Estimates, from a fitted model

Columns: ML-estimated formation enthalpy [eV/atom]; ML-estimated bulk modulus K [GPa]; ML-estimated volume per atom [Å³/atom]; ML-estimated thermal conductivity [W/m·K]; ML-estimated shear modulus [gigapascals]
Cu3PSe3 | -0.21 40.4 19.58 0.75 14.0
Ag5BiCl8 | -0.73 32.2 23.8 0.219 7.0
Sr0.288Ge1.04Zn1.632O4 | -2.1 102 13.70 3.25 30.9
InS2 | -0.58 52 22.3 2.35 23.4
Na2Ga | -0.06 18.6 27.2 27.0 8.9
Sr0.56Ca0.44O0.96 | -3.2 100 15.56 7.4 67
HoPt | -1.2 119 21.2 30.7 39.4
Sm2HI7 | -1.3 14.8 38.1 0.56 7.7